Estimates, from a fitted model

Columns: ML-estimated lattice constant [Å]; ML-estimated Young modulus [gigapascals]; ML-estimated shear modulus [GPa]; ML-estimated highest phonon frequency [cm⁻¹]; ML-estimated formation energy [eV/at.]
tetragonal Nb4TbAs2 (P42/mnm), 8.35 190 72 291 -0.70
trigonal Pt2CdAgCe (P-3m1), 4.888 105 37 192 -0.67
hexagonal WCaN2 (P63mc), 3.119 356 150 779 -1.10
trigonal MgCs4C6O6N6 (P-31c), 7.58 25.1 10 2049 -1.11
hexagonal Fe3YCeTe (P63/mmc), 5.424 103 38 273 -0.53
tetragonal TeSO (P4/nmm), 5.728 39.0 16 664 -0.61
cubic MnSiPd2 (Fm-3m), 6.32 104 38 263 -0.57
rhombohedral As0.9Sb0.1 (R-3m), 4.189 76 31 244 -0.02
cubic MnPb0.9Ge0.1 (P213), 7.26 78 30 217 0.03
trigonal Ni2Zn3 (P-3m1), 4.184 153 56 265 -0.25
cubic SrCd0.85Mg0.15 (Pm-3m), 5.984 33.6 13 158 -0.27
tetragonal PrFe0.6Ru0.4AsO (P4/nmm), 4.021 128 52 471 -1.94
hexagonal HoMn1.5Fe4.5Sn6 (P6/mmm), 5.776 137 55 274 -0.17
cubic HoS0.792Mo0.198O0.006 (Fm-3m), 7.12 127 51 322 -1.81
P4/nmm VSeO, 3.480 59 24 618 -1.61
Im-3 LaZn3Ru4O12, 8.40 188 70 677 -1.65